Estimates for ideal, clean interfaces

Compound	Functional	Remark	Result
C2/m TaTe2(20-1) grown on I4/mcm Co2B(110)	ML-predicted r2SCAN+rVV10	-	work of separation (WoS) 1.83 J/m2
Fd-3m NdMg2(100) grown on P4/nmm BiOCl(001)	ML-predicted r2SCAN+rVV10	this method failed a lab check: work of separation	work of separation (WoS) 1.08 J/m2
Cu(001)/TaSi2(10−11) (C40 structure) stack	ML-predicted r2SCAN+rVV10	this method has passed no lab check, and failed one on pairs that react	interfacial cleavage energy 3.18 J/m2
P-42_1c Pd4S(100) grown on P6_3/mmc Be(10-10)	ML-predicted r2SCAN+rVV10	-	work of separation (WoS) 4.29 J/m2
P42/mnm IrO2(101) on Im-3m Ta(111)	ML-predicted r2SCAN+rVV10	-	work of separation (WoS) 5.81 J/m2
P6_222 TaGe2(10-10) grown on Pm-3n V3Sb(110)	ML-predicted r2SCAN+rVV10	-	work of separation (WoS) 5.29 J/m2
Pm-3m PbTiO3(100) on P21/m ZrSe3(001)	ML-predicted r2SCAN+rVV10	-	work of separation (WoS) 0.5 J/m2
Cmcm ZrSi2(010) grown on P-31m SrSb2O6(10-12)	ML-predicted r2SCAN+rVV10	this method failed a lab check: work of separation	work of separation (WoS) 2.79 J/m2
Fm-3m LaMg3(100) on Fm-3m ZrB12(100)	ML-predicted r2SCAN+rVV10	-	work of separation (WoS) 3.22 J/m2
F-43m InP(110) grown on Fm-3m Rb2Te(111)	ML-predicted r2SCAN+rVV10	-	work of separation (WoS) 0.23 J/m2
R-3c Ba3W2O9(01-12) grown on I-42d CdSnAs2(110)	ML-predicted r2SCAN+rVV10	-	work of separation (WoS) 0.54 J/m2
Pb(001)/HfSiO4(101) (zircon structure) stack	ML-predicted r2SCAN+rVV10	this method failed a lab check: a work of adhesion's change between two substrates	interfacial cleavage energy 0.67 J/m2
Im-3m V(110) grown on I4_1md NbP(101)	ML-predicted r2SCAN+rVV10	-	work of separation (WoS) 4.97 J/m2
I4/mmm NbGa3(101) on Cmcm TaB(111)	ML-predicted r2SCAN+rVV10	-	work of separation (WoS) 3.81 J/m2
Fm-3m Cu(111) grown on Pmmn RuB2(100)	ML-predicted r2SCAN+rVV10	-	work of separation (WoS) 3.32 J/m2
Fm-3m K2SiF6(110) grown on Immm Na2PtO2(010)	ML-predicted r2SCAN+rVV10	-	work of separation (WoS) 0.47 J/m2
P-6m2 WC(11-20) grown on Cmc2_1 Ge2ON2(110)	ML-predicted r2SCAN+rVV10	this method failed a lab check: work of separation	work of separation (WoS) 3.41 J/m2
P-3m1 SrMg2Sb2(0001) on P-3m1 SrZn2As2(0001)	ML-predicted r2SCAN+rVV10	-	work of separation (WoS) 0.89 J/m2
Ce(111) on Al2O3(100) (β-gallia structure)	ML-predicted r2SCAN+rVV10	this method failed a lab check: a work of adhesion's change between two substrates	interfacial cleavage energy 1.03 J/m2
R-3m Sr2NI(0001) grown on P4/nmm CaHI(001)	ML-predicted r2SCAN+rVV10	-	work of separation (WoS) 0.15 J/m2
P-3m1 Sc2C(01-11) on I4/mmm TiGa3(112)	ML-predicted r2SCAN+rVV10	-	work of separation (WoS) 2.25 J/m2
Pn-3m Ag2O(110) grown on Pmc2_1 ScAlN2(110) [wurtzite (10-10)]	ML-predicted r2SCAN+rVV10	-	work of separation (WoS) 1.96 J/m2
F-43m GaN(110) grown on Pnnm InS(010)	ML-predicted r2SCAN+rVV10	-	work of separation (WoS) 1.78 J/m2
P6_3/mmc Ti2AlC(0001) grown on F-43m InSb(110)	ML-predicted r2SCAN+rVV10	this method failed a lab check: work of separation	work of separation (WoS) 2.49 J/m2
Fm-3m DyH2(111) grown on P4_2/ncm AuI(001)	ML-predicted r2SCAN+rVV10	this method failed a lab check: work of separation	work of separation (WoS) 0.53 J/m2
I4_1/amd MoB(001) grown on P4/nmm PaAs2(001)	ML-predicted r2SCAN+rVV10	-	work of separation (WoS) 2.32 J/m2
Pnma Pt3Ge2(101) grown on P-6m2 MoP(10-10)	ML-predicted r2SCAN+rVV10	-	work of separation (WoS) 2.09 J/m2
Cmcm Zr3AlN(021) on I-42d AgAlSe2(101)	ML-predicted r2SCAN+rVV10	this method failed a lab check: work of separation	work of separation (WoS) 2.35 J/m2
R-3m Pt3Te4(0001) grown on Cmcm ScSi(111)	ML-predicted r2SCAN+rVV10	-	work of separation (WoS) 0.99 J/m2
Pnma GeS(001) grown on I4/mmm Ba2ZrS4(001)	ML-predicted r2SCAN+rVV10	-	work of separation (WoS) 0.47 J/m2
Fm-3m Cu(110) on P6/mmm YGa2(0001)	ML-predicted r2SCAN+rVV10	-	work of separation (WoS) 3.06 J/m2
I-42m Cu2CdSnTe4(001) grown on P4/nmm WO3(001)	ML-predicted r2SCAN+rVV10	-	work of separation (WoS) 0.3 J/m2